crystal; symmetry; theory; result
ScTaGe3; P6_3/mmc; ML-DFT-r2SCAN; bare plasma frequency ω_pl 2.9 eV
Pd2HfSe6; C2/m; ML-r2SCAN+rVV10; bare plasma frequency ω_pl 1.2 eV
Ag3Sn4Ga; P4/mmm; ML-DFT-r2SCAN; bare plasma frequency ω_pl 7.5 eV
ZrRuB4; R-3; ML-DFT-r2SCAN; bare plasma frequency ω_pl 3.0 eV
Si6GaAg; Pm-3; ML-DFT-r2SCAN; bare plasma frequency ω_pl 2.4 eV
NiPdAl2; P4/mmm; ML-r2SCAN, from the Fermi surface; mean plasma energy ħω_p 7.4 eV
Ni8Os5Pt12; Fd-3m; ML-DFT-r2SCAN; bare plasma frequency ω_pl 3.0 eV
TaAuTc4; F-43m; ML-DFT-r2SCAN; bare plasma frequency ω_pl 4.1 eV
Ba3Rh4In2; C2/m; ML-DFT-r2SCAN; bare plasma frequency ω_pl 2.5 eV
InGa2Ge3; P3m1; ML-DFT-r2SCAN; bare plasma frequency ω_pl 4.0 eV
ordered LaMg0.8Zn0.2; P4/mmm; ML-DFT-r2SCAN; bare plasma frequency ω_pl 2.9 eV
Ni2Pt2Ga3; C2/m; ML-DFT-r2SCAN; bare plasma frequency ω_pl 5.3 eV